Machine-learning estimates, not calculations

In (110)/NbPd3 (112) | estimated r2SCAN+rVV10 | separation work: 2.57 J/m^2
CrO2 (100)/Ta (100) | estimated r2SCAN+rVV10 | separation work: 4 J/m^2
Pm-3m ZrIr3(110) on Pm-3m Ti3AlN(110) | estimated r2SCAN+rVV10 | separation work: 7.23 J/m^2
LaRu2 (100)/CaAg (001) | estimated r2SCAN+rVV10 | separation work: 2.15 J/m^2
HfIr3 (111)/Co2FeAl (110) | estimated r2SCAN+rVV10 | separation work: 4.62 J/m^2
Cmcm CaAg(111) on P63/mmc Al5C3N(0001) | estimated r2SCAN+rVV10 (remark: this method failed a lab check: work of separation) | separation work: 0.89 J/m^2
Cu (110)/NdSe (100) | estimated r2SCAN+rVV10 | separation work: 1.72 J/m^2
SrTl (110)/NaYS2 (10-14) | estimated r2SCAN+rVV10 (remark: this method failed a lab check: work of separation) | separation work: 0.69 J/m^2
Cu3Al (100)/Ga3PO7 (11-20) | estimated r2SCAN+rVV10 (remark: this method failed a lab check: work of separation) | separation work: 2.15 J/m^2
Ti (0001)/NiGe (101) | estimated r2SCAN+rVV10 | separation work: 4.22 J/m^2
YB6 (111)/ZrTe3 (001) | estimated r2SCAN+rVV10 | separation work: 0.55 J/m^2
P213 PtAl(110) on Pnma NiSi(001) | estimated r2SCAN+rVV10 | separation work: 3.33 J/m^2
Im-3m Nb(110) on Pm-3m NiAl(110) | estimated r2SCAN+rVV10 | separation work: 3.93 J/m^2
film of Ce (111) on TaSi2 (0001) | estimated r2SCAN+rVV10 (remark: this method has passed no lab check, and failed one on pairs that react) | ideal work of separation (W_sep): 3.26 J/m^2
P-43m Cu3TaSe4(110) on Pbca PdS2(001) | estimated r2SCAN+rVV10 | separation work: 0.45 J/m^2
Ir3Si (101)/TiSe2 (0001) | estimated r2SCAN+rVV10 | separation work: 1.35 J/m^2
Li (100)/Ba3SiO5 (001) | estimated r2SCAN+rVV10 (remark: this method failed a lab check: work of separation) | separation work: 0.87 J/m^2
Si (100)/Sb2Se3 (100) | estimated r2SCAN+rVV10 | separation work: 1.25 J/m^2
Mo(110) on NaCl(001) (rock salt structure) | estimated r2SCAN+rVV10 (remark: this method failed a lab check: a work of adhesion's change between two substrates) | ideal work of separation (W_sep): 0.46 J/m^2
Fm-3m Ag(100) on P213 ZrOS(100) | estimated r2SCAN+rVV10 (remark: this method failed a lab check: work of separation) | separation work: 1.21 J/m^2
NbRh3 (100)/HoTl (111) | estimated r2SCAN+rVV10 | separation work: 3.75 J/m^2
AlB2-type YSi2 (10-10)/PaIr3 (110) | estimated r2SCAN+rVV10 | separation work: 4.58 J/m^2
film of Ga (010) on corundum-type Al2O3 (0001) | estimated r2SCAN+rVV10 (remark: this method failed a lab check: a work of adhesion's change between two substrates) | ideal work of separation (W_sep): 0.92 J/m^2
Pt2Si3 (10-10)/AlP (100) | estimated r2SCAN+rVV10 (remark: this method failed a lab check: work of separation) | separation work: 2.1 J/m^2